Task: estimate the ML-r2SCAN+rVV10 result for the TiS₂/single-layer GeSe contact.
Answer: unrelaxed work of separation 0.38 J/m²

Q: What does ML-r2SCAN+rVV10 give for trigonal Ac2 In2 Se1 Te4 (space group P-3m1, no. 164)?
A: The mean lattice thermal conductivity with one isotope of each element at 300 K by the Boltzmann equation in r2SCAN is 1.86 W/(m K).

Q: What does ML-r2SCAN with hybrid band edges give for a single-layer WS₂ channel with an amorphous Si₀.₈Er₀.₂O₁.₉ dielectric (remark: a learned potential made the glass; this method failed a lab check; 4f levels left out)?
A: The electron barrier is 2.43 eV.

Q: What does ML-r2SCAN give for a neutral V_Fe center in triclinic iron gallium oxide FeGa₇O₁₂ (space group P-1, no. 2) (Fe-rich regime)?
A: The formation energy is 8.34 eV.

Q: What does ML-r2SCAN give for cubic cerium boride CeB₁₂ (space group Fm-3m, no. 225)?
A: The predicted band gap is 0.00 eV.

Task: estimate the ML-r2SCAN with HSE06's shift result for amorphous titanium silicon potassium oxide (Si/(Ti+Si+K) = 0.46, K/(Ti+Si+K) = 0.04) (remark: a learned potential made the glass; this method failed a lab check).
Answer: predicted Tauc gap 4.48 eV

Task: estimate the ML-r2SCAN+rVV10 result for triclinic Ag1 Na2 P4 Sb1 Sn2 (space group P-1, no. 2).
Answer: bulk modulus 33.4 GPa

Task: estimate the ML-r2SCAN+rVV10 result for orthorhombic Hf1 O7 Sb2 (space group C222₁, no. 20).
Answer: predicted band gap 2.22 eV

Q: What does an ML model of a dielectric-dependent hybrid + SOC give for BaSn0.25Ti0.75O3/BaSnO3 on KNbO3(001) (remark: this method failed a lab check)?
A: The hole barrier from the first layer into the second is 0.52 eV.

Task: estimate the ML-r2SCAN with HSE06 band edges result for a NiZn/AlGaAs₂(110) stack (remark: this method failed a lab check).
Answer: electron barrier 0.84 eV

Task: estimate the ML-r2SCAN with HSE06 band edges result for a La_Sc center in monoclinic As1 Sc1 Te3 (space group P2₁/m, no. 11) (in the growth regime where the defect forms most readily) (remark: further charges may be stable).
Answer: formation energy with Fermi level in mid gap 0.80 eV

Q: What does ML-r2SCAN on a learned potential's paths give for vacancy-mediated oxygen self-diffusion in orthorhombic mercury neptunium oxide HgNpO₄ (space group Immm, no. 71) (ion charge: -2, path: the easiest)?
A: The migration barrier is 0.65 eV.

Q: What does ML-r2SCAN+U give for AlMoO4F (space group P4/nmm)?
A: The electron effective mass is 2.10 m_e.

Q: What does ML-r2SCAN with HSE06 band edges give for a Nb₂AlC/AlP(001) stack (remark: this method failed a lab check)?
A: The electron barrier is 0.44 eV.

Q: What does ML-r2SCAN give for a ZrBi/ZnSe(001) stack?
A: The interface energy is -0.03 J/m².

Task: estimate the ML-r2SCAN+rVV10 and HSE06 result for monoclinic Cs14 Na1 Te22 Ti7 Tl1 (space group C2/m, no. 12).
Answer: static dielectric constant 9.0

Task: estimate the ML-r2SCAN result for monoclinic beryllium molybdenum nitride Be₃MoN₄ (space group C2/c, no. 15).
Answer: static dielectric constant 13.7

Q: What does ML-r2SCAN+D3 give for amorphous S-Ge-Si (35 at.% Ge and 15 at.% Si, balance S) (remark: a learned potential made the glass)?
A: The predicted gap without tail states is 1.80 eV.

Q: What does ML-HSE06 give for orthorhombic Br3 Cl1 Pd1 Rb2 (space group Amm2, no. 38)?
A: The predicted band gap is 2.72 eV.

Task: estimate the ML-r2SCAN result for PdNi6Al (space group Amm2).
Answer: shear modulus 80 GPa

Task: estimate the ML-r2SCAN+rVV10 result for rhombohedral Ba-Zr-Co compound Ba₇ZrCo₃ (space group R3m, no. 160).
Answer: bulk modulus 12.7 GPa

Task: estimate the ML-r2SCAN+U result for the Fe_Ga + Ga_Fe antisite pair in inverse spinel FeGa₂O₄ (space group Imma, no. 74) (charge: 0).
Answer: energy to exchange two nearby atoms 0.05 eV

Task: estimate the ML-HSE06 + SOC result for the interface of In₀.₀₆₂₅Al₀.₈₁₂₅Ga₀.₁₂₅As with AlAs₀.₂₅Sb₀.₇₅ on GaAs(110) (remark: this method failed a lab check).
Answer: electron barrier from the first layer into the second -0.31 eV

Q: What does ML-HSE06 give for amorphous Sb-Se-In (32 at.% Se and 17 at.% In, balance Sb) (remark: a learned potential made the glass)?
A: The predicted gap without tail states is 1.36 eV.

Task: estimate the ML-r2SCAN result for amorphous IGZO (In:Zn:Ga = 36:33:31) (remark: a learned potential made the glass).
Answer: static dielectric constant 13.8

Q: What does ML-r2SCAN give for the (110) surface of ScTaAl6 (space group Fm-3m)?
A: The work function is 4.03 eV.

Q: What does ML-r2SCAN give for rhombohedral La4 Po8 Sc1 Y3 (space group R-3m, no. 166)?
A: The shear modulus is 22.1 GPa.

Q: What does ML-r2SCAN+rVV10 give for rhombohedral calcium europium telluride CaEuTe₂ (space group R-3m, no. 166)?
A: The plasma frequency is 0.70 eV.

Q: What does ML-DD-RSH-CAM give for a N_Zr center in cubic zirconium titanium nitride ZrTi₂N₄ (space group Fd-3m, no. 227) (remark: further charges may be stable)?
A: The transition level above valence band (+1/0) is 0.92 eV.

Task: estimate the ML-r2SCAN+rVV10 result for In2NdP2S7 (space group P21/c).
Answer: hole mass 1.76 m_e

Task: estimate the ML-r2SCAN with HSE06 band edges result for ScSb on Si(001), with segregated Ba (remark: this method failed a lab check).
Answer: electron barrier 0.24 eV

Task: estimate the ML-r2SCAN result for trigonal K-Pt-In compound K₂Pt₂In (space group P-3m1, no. 164).
Answer: bulk modulus 23.6 GPa